Surrogate-model predictions

| Formula | Functional | Remark | Work of separation [J m-2] |
|---|---|---|---|
| Fe₃Si(100) [Fm3̄m] on top of B₆O(0001) [R3̄m] | surrogate r2SCAN+rVV10 | this method failed a lab check: work of separation | 3.92 |
| I4/mmm VNi3(101) on R-3m TlErS2(0001) | surrogate r2SCAN+rVV10 | this method failed a lab check: work of separation | 1.44 |
| Pt₂Ge(101̄1) [P6̄2m] on top of Co(100) [Fm3̄m] | surrogate r2SCAN+rVV10 | - | 3.59 |
| P42/mnm IrO2(100) on P42/mnm SnO2(110) | surrogate r2SCAN+rVV10 | this method failed a lab check: work of separation | 1.81 |
| LaH₂(111) [Fm3̄m] on top of Mo₂C(010) [Pbcn] | surrogate r2SCAN+rVV10 | - | 2.81 |
| CuAu(101)/Zr-ended orthorhombic perovskite-type SrZrO₃(010) | surrogate r2SCAN+rVV10 | this method failed a lab check: a work of adhesion's change between two substrates | 1.08 |
| Ga₂O₃(0001) [R3̄c] on top of RuSb₂(110) [Pnnm] | surrogate r2SCAN+rVV10 | - | 0.85 |
| NiSb₂(010) [Pnnm] on top of CuSe₂(001) [Pnnm] | surrogate r2SCAN+rVV10 | - | 0.81 |